Values estimated by a neural network for known or invented materials.

According to ML-r2SCAN+rVV10, monoclinic InBi7Te5Se7 (space group C2) has a static dielectric constant κ of 79.
According to ML-r2SCAN meta-GGA, monoclinic RhSbAs (space group P21/c) has a static dielectric constant κ of 34.4.
According to ML-HSEsol, Na4Se3S (space group P3m1) has a static dielectric constant κ of 8.0.
At the ML-HSE06+D3 level, GeS2 (space group R-3m) shows a static dielectric constant κ of 14.6.
At the ML-r2SCAN meta-GGA level, tetragonal ZnCaS2 (space group I-42d) shows a static dielectric constant κ of 9.1.
According to ML-r2SCAN and HSE06, trigonal CsNa2Yb(PO4)2 (space group P-3m1) has a static dielectric constant κ of 8.3.
At the ML-r2SCAN meta-GGA level, monoclinic ScAgTeSeO8 (space group C2) shows a static dielectric constant κ of 11.1.
At the ML-r2SCAN and r2SCAN+rVV10 level, orthorhombic SnMoTiO6 (space group P21212) shows a static dielectric constant κ of 41.4.
At the ML-r2SCAN meta-GGA level, tetragonal CaBe3SiN4 (space group I41/a) shows a static dielectric constant κ of 13.7.
According to ML-HSEsol, monoclinic Na3NpV2S6 (space group C2/m) has a static dielectric constant κ of 13.2.
According to ML-r2SCAN meta-GGA, rhombohedral CaZnO2 (space group R-3m) has a static dielectric constant κ of 23.8.
According to ML-r2SCAN meta-GGA, Ba3CaMg2Te6 (space group P21/c) has a static dielectric constant κ of 12.9.
At the ML-r2SCAN+U and HSE06 level, trigonal CoBPO4(OH)2 (space group P3121) shows a static dielectric constant κ of 6.38.
At the ML-r2SCAN+rVV10 level, RbBaCaH3S (space group P4/nmm) shows a static dielectric constant κ of 10.0.
At the ML-r2SCAN meta-GGA level, Ti13Ge2O30 (space group I-4m2) shows a static dielectric constant κ of 57.7.
At the ML-r2SCAN meta-GGA level, monoclinic Bi11NiF36 (space group C2) shows a static dielectric constant κ of 27.0.
At the ML-r2SCAN and r2SCAN+rVV10 level, triclinic ordered Hg0.5Zn0.5Te (space group P1) shows a static dielectric constant κ of 15.6.
According to ML-r2SCAN+U and HSE06, orthorhombic Na3Cu2SbSe4O2 (space group Pca21) has a static dielectric constant κ of 10.0.
According to ML-r2SCAN meta-GGA, tetragonal NaC4O4 (space group I41/amd) has a static dielectric constant κ of 5.25.
At the ML-r2SCAN meta-GGA level, monoclinic KBiW2O8 (space group C2/c) shows a static dielectric constant κ of 28.5.
According to ML-r2SCAN meta-GGA, orthorhombic SrLa2ThN4 (space group Fmm2) has a static dielectric constant κ of 57.9.
At the ML-r2SCAN meta-GGA level, orthorhombic Sr2PdH4 (space group Pnma) shows a static dielectric constant κ of 14.6.
According to ML-r2SCAN and r2SCAN+rVV10, orthorhombic BaScON (space group Pmmn) has a static dielectric constant κ of 22.0.
According to ML-HSEsol, triclinic MnZnP7 (space group P1) has a static dielectric constant κ of 18.4.
According to ML-HSEsol, cubic NaLi2P (space group Fm-3m) has a static dielectric constant κ of 15.3.
According to ML-HSEsol, Rb2Po2 (space group Pbam) has a static dielectric constant κ of 10.2.
At the ML-PBE0 level, monoclinic Li2MgHf(PO4)2(SeO4) (space group Cc) shows a static dielectric constant κ of 8.2.
At the ML-r2SCAN meta-GGA level, Ca2Mg2GeSi (space group P4mm) shows a static dielectric constant κ of 27.0.
At the ML-r2SCANh level, monoclinic La2ScN3 (space group C2/c) shows a static dielectric constant κ of 41.1.
At the ML-r2SCAN meta-GGA level, monoclinic Mn5Zr3Ti2O15 (space group Cm) shows a static dielectric constant κ of 27.1.
According to ML-r2SCAN and r2SCAN+rVV10, tetragonal AlLuAs2 (space group I-42d) has a static dielectric constant κ of 12.9.
According to ML-PBE0, cubic BaHfF6 (space group Fm-3m) has a static dielectric constant κ of 5.22.